{"formula": "KTlPtF6", "sg": "P312", "xc": "ML-HSE06", "estimated band gap [eV]": 4.29}
{"formula": "orthorhombic Bi4Ga2O9", "sg": "Cmcm", "xc": "ML-HSE06", "estimated band gap [eV]": 3.15}
{"formula": "MnCrSe4", "sg": "C2/m", "xc": "ML-HSE06", "estimated band gap [eV]": 0.00}
{"formula": "monoclinic Mn6Ga4Fe3Si6Pt8", "sg": "C2", "xc": "ML-HSE06", "estimated band gap [eV]": 0.00}
{"formula": "hexagonal C16H8In2O10", "sg": "P63/mmc", "xc": "ML-HSE06", "estimated band gap [eV]": 3.58}
{"formula": "cubic Ca6CBi2", "sg": "Fm-3m", "xc": "ML-GW (G0W0@HSE06)", "estimated band gap [eV]": 0.68}
{"formula": "monoclinic Zn5GeTe5S", "sg": "P21", "xc": "an ML model of an optimally tuned hybrid with spin-orbit coupling", "estimated band gap [eV]": 1.83}
{"formula": "orthorhombic Zn3GaAsTe3", "sg": "Pmn21", "xc": "ML-HSEsol", "estimated band gap [eV]": 1.73}
{"formula": "rhombohedral Ba2CuSe2Br", "sg": "R-3m", "xc": "ML-DD-RSH-CAM with spin-orbit coupling", "estimated band gap [eV]": 3.41}
{"formula": "tetragonal Sr2Zn4AsP3", "sg": "I4/mmm", "xc": "ML-HSE06", "estimated band gap [eV]": 0.64}
{"formula": "orthorhombic ZnIn2Se2S2", "sg": "Cmcm", "xc": "ML-HSE06", "estimated band gap [eV]": 1.82}
{"formula": "Li2MgPaS4", "sg": "I-4m2", "xc": "ML-HSE06", "estimated band gap [eV]": 1.52}
{"formula": "Cd3AsI3", "sg": "Pm", "xc": "ML-HSE06", "estimated band gap [eV]": 1.88}
{"formula": "rhombohedral LiSr3RuO6", "sg": "R-3c", "xc": "ML-HSE06", "estimated band gap [eV]": 2.92}
{"formula": "orthorhombic Sr3RuO5", "sg": "Pcca", "xc": "ML-HSE06", "estimated band gap [eV]": 1.68}
{"formula": "cubic Ni3Sc2Ge3O12", "sg": "Ia-3d", "xc": "ML-HSE06", "estimated band gap [eV]": 4.72}
{"formula": "rhombohedral Y3Ag4ScS8", "sg": "R-3m", "xc": "ML-HSE06", "estimated band gap [eV]": 2.49}
{"formula": "CaY2BeO5", "sg": "Pna21", "xc": "ML-DD-r2SCANH with spin-orbit coupling", "estimated band gap [eV]": 7.05}
{"formula": "trigonal CsTlSe", "sg": "P3m1", "xc": "ML-HSE06", "estimated band gap [eV]": 2.02}
{"formula": "monoclinic K23Na(CN2)12", "sg": "Cm", "xc": "ML-HSE06", "estimated band gap [eV]": 4.30}
{"formula": "Cs4BaCe3W6O27", "sg": "C2/c", "xc": "ML-HSE06", "estimated band gap [eV]": 3.58}
{"formula": "triclinic Ba5Bi6Ru4O16", "sg": "P-1", "xc": "ML-HSE06", "estimated band gap [eV]": 0.29}
{"formula": "monoclinic C6F7BrN2O3Pb", "sg": "P21/c", "xc": "ML-HSE06", "estimated band gap [eV]": 3.93}
{"formula": "Mn2NiGeSe6", "sg": "R3", "xc": "ML-HSE06", "estimated band gap [eV]": 0.00}
{"formula": "monoclinic Ca6Gd3Zr2Ta3S2O20", "sg": "P21/m", "xc": "ML-HSE06", "estimated band gap [eV]": 3.29}
{"formula": "orthorhombic AcLu21Ta7IO50", "sg": "C2221", "xc": "ML-HSE06", "estimated band gap [eV]": 4.71}
{"formula": "rhombohedral KLi3Zr2O6", "sg": "R3", "xc": "ML-HSE06", "estimated band gap [eV]": 6.03}
{"formula": "tetragonal Rh5PSe2", "sg": "I4/mmm", "xc": "ML-HSE06", "estimated band gap [eV]": 0.00}
{"formula": "orthorhombic TiRuO4", "sg": "P21212", "xc": "ML-HSE06", "estimated band gap [eV]": 1.33}
{"formula": "tetragonal NaZr10Al2Sn4N5", "sg": "I-4m2", "xc": "ML-HSE06", "estimated band gap [eV]": 0.00}
{"formula": "trigonal BiPtSbO6", "sg": "P-31c", "xc": "ML-GW (G0W0@r2SCAN)", "estimated band gap [eV]": 3.02}
{"formula": "triclinic Ga8Zn3ZrTe12", "sg": "P1", "xc": "ML-HSE06", "estimated band gap [eV]": 1.08}